Rough figures, taken from calculations and perturbed at random

crystal  space group  case  functional  remark  result
c-indium sesquioxide  -  complex of substitutional nitrogen on the oxygen site and fluorine in an interstitial position (N(O)–F(i))  approximate HSE06 hybrid DFT  N_O–F_i(0) can rearrange into a lower defect; the host may rearrange around N_O–F_i(0); N_O–F_i can rearrange into a lower defect  transition level ε(0/−1) measured from the VBM 2.39 eV
4H-SiC  P63mc  Cl on C's site next to P on C's site  approximate HSE06 hybrid DFT  at or just beyond a band edge in HSE06  transition level ε(−1/−2) measured from the VBM 3.46 eV
ZrSiO4  I41/amd  La on Zr's site next to interstitial H  approximate HSE06 hybrid DFT  -  transition level ε(+2/0) measured from the VBM -0.03 eV
aluminium nitride  -  complex of substitutional hafnium on the aluminum site and substitutional zinc on the aluminum site (Hf(Al)–Zn(Al))  approximate HSE06 hybrid DFT  -  transition level ε(0/−1) measured from the VBM 4.89 eV
α-Al2O3  R-3c  Ca on Al's site next to a vacancy of Al  approximate HSE06 hybrid DFT  Ca_Al–v_Al(-4) may not be converged; Ca_Al–v_Al can rearrange into a lower defect  transition level ε(−3/−4) measured from the VBM 2.57 eV
monoclinic ZrO2  P21/c  Ge on Zr's site  approximate HSE06 hybrid DFT  -  transition level ε(0/−2) measured from the VBM 3.31 eV
2H-molybdenum(IV) sulfide  P6_3/mmc  substitutional carbon on the sulfur site (C(S))  approximate HSE06 hybrid DFT  -  transition level ε(0/−1) measured from the VBM 0.89 eV
hafnium zirconate  Pc  complex of substitutional magnesium on the hafnium site and substitutional scandium on the hafnium site (Mg(Hf)–Sc(Hf)), an ordered alloy  approximate HSE06 hybrid DFT  the host may rearrange around Mg_Hf–Sc_Hf(0)  transition level ε(0/−1) measured from the VBM 1.42 eV
gallium mononitride  -  complex of substitutional indium on the gallium site and substitutional lithium on the gallium site (In(Ga)–Li(Ga))  approximate HSE06 hybrid DFT  -  transition level ε(+1/0) measured from the VBM -0.12 eV
anatase (titanium(IV) oxide)  -  complex of substitutional nitrogen on the oxygen site and an oxygen vacancy (N(O)–V(O))  approximate HSE06 hybrid DFT  N_O–v_O(+7) may not be converged; N_O–v_O(+1) is lower with its parts further apart; a level of N_O–v_O may be missing  transition level ε(+7/+1) measured from the VBM 1.55 eV
tetragonal rutile tin(IV) oxide  -  substitutional calcium on the tin site (Ca(Sn))  approximate HSE06 hybrid DFT  -  transition level ε(−1/−2) measured from the VBM 1.42 eV
alpha-tin(II) oxide  P4/nmm  complex of substitutional nitrogen on the oxygen site and a tin vacancy (N(O)–V(Sn))  approximate HSE06 hybrid DFT  -  transition level ε(−1/−3) measured from the VBM 0.64 eV